Surrogate-model predictions

Within surrogate HSE06, Li occupying one Al site next to a vacancy on the Al sublattice in sapphire (Al2O3) (remark: shallow levels aren't counted) is found to have a +2/+1 level relative to the VBM of 0.47 eV.

Within surrogate HSE06, a Ni_In substitution beside Be replacing an In atom in bixbyite In2O3 (remark: shallow levels aren't counted) is found to have a transition level above valence band (+2/+1) of 0.56 eV.

Tin on the indium site beside chlorine replacing a phosphorus atom in zinc-blende InP was studied in surrogate HSE06 (remark: shallow levels aren't counted), where its +2/+1 level relative to the VBM equals 0.47 eV.

Al on In's site next to a vacancy of O in crystalline InGaZnO4, with Ga and Zn ordered in rows was studied in ML-HSE06 (remark: shallow levels aren't counted), where its transition level above valence band (+2/0) equals 2.76 eV.